* orthorhombic CdYCsTe3 (Cmcm, No. 63): ML-HSE06+D3 predicted band gap 2.2 eV
* monoclinic MgZn3Te4O16 (P2, No. 3): ML-DD-RSH-CAM with spin-orbit coupling predicted band gap 4.5 eV
* hexagonal AuAgBa2As2 (P-6m2, No. 187): ML-HSE predicted band gap 0.0 eV
* K3Y2AsS6 (P-1): ML-HSE predicted band gap 3.0 eV
* Zn2WO4 (P-4m2): ML-HSE predicted band gap 1.0 eV
* triclinic SrSiAg2Te2S2 (P-1, No. 2): ML-evGW0 predicted band gap 1.9 eV
* trigonal Tm2LiPS2 (P-3m1, No. 164): an ML model of an optimally tuned hybrid with spin-orbit coupling (remark: 4f levels left out) predicted band gap 1.3 eV
* AgCuSbS3 (P21/m): ML-HSE predicted band gap 0.0 eV